Surrogate-model predictions

At the surrogate HSE06 level, a complex of a C_O substitution and Li at a Hf site in baddeleyite-type HfO2 (remark: shallow levels aren't counted) shows a distance of the 0/-1 level below the conduction band of 1.87 eV.
According to estimated HSE06, Li on Ti's site next to Zn on Ti's site in tetragonal SrTiO3 (remark: shallow levels aren't counted) has a charge transition level (-1/-3) below the conduction band minimum of 2.43 eV.
At the estimated HSE06 level, a complex of Ta substituting for La and an Al vacancy in rhombohedral perovskite LaAlO3 (remark: shallow levels aren't counted) shows a CBM-referenced depth of ε(+2/+1) of 4.49 eV.
At the ML-estimated HSE06 level, the V_Si defect with the Ga-on-C substitution as its nearest neighbour in 4H-SiC (remark: shallow levels aren't counted) shows a depth of the 0/-1 level below the CBM of 1.86 eV.
At the ML-predicted HSE06 level, a Sb_Si substitution beside an Al_Si substitution in beta-Si3N4 (remark: shallow levels aren't counted) shows a transition level below conduction band (+1/0) of 5.69 eV.
According to ML-HSE06, B on Al's site next to Lu on Al's site in alpha-Al2O3 (R-3c) (remark: shallow levels aren't counted) has a distance of the 0/-2 level below the conduction band of 1.05 eV.
At the ML-HSE06 level, interstitial O next to interstitial Zr in Hf0.5Zr0.5O2 in hafnia's polar orthorhombic form, with Hf and Zr in alternate (001) planes (remark: shallow levels aren't counted) shows a +2/0 thermodynamic level below the CBM of 1.63 eV.
At the ML-predicted HSE06 level, Ba on Zr's site next to F on O's site in monoclinic ZrO2 (remark: shallow levels aren't counted) shows a distance of the +2/+1 level below the conduction band of 4.7 eV.
At the ML-estimated HSE06 level, the Al_B substitutional defect immediately neighbouring La on the B sublattice in cubic BN (remark: shallow levels aren't counted) shows a +2/+1 transition level relative to the CBM (downward) of 5.53 eV.
At the ML-estimated HSE06 level, a nearest-neighbor pair of a K atom at an interstitial site and Sn in place of one Al atom in wurtzite AlN (remark: shallow levels aren't counted) shows a 0/-1 thermodynamic level below the CBM of 0.15 eV.
At the estimated HSE06 level, Cu on Ga's site next to N on O's site in β-Ga2O3 (remark: shallow levels aren't counted) shows a CBM-referenced depth of ε(0/-1) of 1.87 eV.
At the surrogate HSE06 level, Nb on In's site next to a vacancy of In in zinc-blende InP (remark: shallow levels aren't counted) shows an energy of the 0/-1 transition below the conduction band bottom of 0.7 eV.
At the surrogate HSE06 level, a single F interstitial immediately neighbouring an extra N atom between lattice sites in wurtzite GaN (P63mc) (remark: shallow levels aren't counted) shows a E_C − ε(0/-1) of 0.7 eV.
At the surrogate HSE06 level, an As atom occupying a N site next to substitutional Te on the N sublattice in Si2N2O (Cmc21) (remark: shallow levels aren't counted) shows a E_C − ε(+1/-1) of 1.8 eV.
At the ML-estimated HSE06 level, the nearest-neighbour configuration of the Zr_Y substitutional defect and a single Na interstitial in cubic Y2O3 (Ia-3) (remark: shallow levels aren't counted) shows a transition level below conduction band (+1/0) of 0.77 eV.
According to estimated HSE06, a Be atom occupying a La site next to substitutional In on the La sublattice in hexagonal La2O3 (P-3m1) (remark: shallow levels aren't counted) has a +1/-1 thermodynamic level below the CBM of 4.17 eV.
According to ML-HSE06, Sc substituting for Si next to a Cu atom at an interstitial site in zircon-type HfSiO4 (remark: shallow levels aren't counted) has a transition level below conduction band (+2/+1) of 6.39 eV.
At the estimated HSE06 level, a complex of Zn in place of one Sn atom and a F interstitial in rutile SnO2 (remark: shallow levels aren't counted) shows a +2/+1 level below the conduction band minimum of 2.81 eV.
At the ML-HSE06 level, N substituting for Sb directly beside substitutional Cu on the Ga site in zinc-blende GaSb (F-43m) (remark: shallow levels aren't counted) shows a transition level below conduction band (-1/-2) of 0.55 eV.
At the ML-estimated HSE06 level, a nearest-neighbor pair of La replacing an In atom and Ga in place of one In atom in cubic In2O3 (remark: shallow levels aren't counted) shows a distance of the +1/0 level below the conduction band of 2 eV.